Learned estimates of DFT results for possibly hypothetical materials:

We ran ML-r²SCAN and HSE06 on tetragonal YVO4 (space group #88) and found that its ε_inf is 4.36.